Approximate values from a learned model for known or invented materials (not simulated directly)

Calculations on GdSc3O6(11-1) in P2_1/m, #11 (from the bulk band edges) with ML-HSE06 hybrid DFT yield an ionization potential (IP) of 7.25 eV. With ML-HSE06 hybrid DFT, we obtain for FrNa2F3(001) in I4/mmm, #139 (from the bulk band edges) an ionization potential (IP) of 6.44 eV.